None of the values below was calculated or measured; each is a machine-learned estimate of what the named method would yield. Some random noise has been added.

For Mn substituting for Si adjacent to Ta substituting for Si in SiGe, ordered as zinc blende (the real alloy is random), estimated HSE06 gives the binding energy (separated minus paired, all defects neutral) as about 1.29 eV.
For the neutral-interstitial binding energy for the defect in Si made by adding Hf at an interstitial site to a vacancy with four Se on neighbouring lattice sites, the estimated HSE06 value is 1.2 eV.
As for As at a site normally held by Si paired with Au on the Ge sublattice at nearest-neighbour distance in SiGe, ordered as zinc blende (the real alloy is random), the neutral-pair binding energy with estimated HSE06 comes out at 1.1 eV.
For a system consisting of interstitial B trapped by a complex of one vacancy and two Sb on adjoining lattice sites in silicon, the estimated HSE06 attachment energy (one extra neutral interstitial joining a neutral cluster, positive if bound) is about 6.1 eV.
Applied to Sr at a site normally held by Si directly beside a substitutional Sr atom in Si (Fd-3m), estimated HSE06 gives the defect-pair binding energy (all species neutral, positive for attraction) as 2.0 eV.
This section concerns interstitial O in the first coordination shell of Cr occupying one Si site in silicon, whose binding energy (cost of moving the two defects far apart, all species neutral) in estimated HSE06 is 0.9 eV.
For a vacancy with one Mg and three Te on neighbouring lattice sites in Ge (Fd-3m), the total neutral-cluster binding energy expected from estimated HSE06 is 8.2 eV.
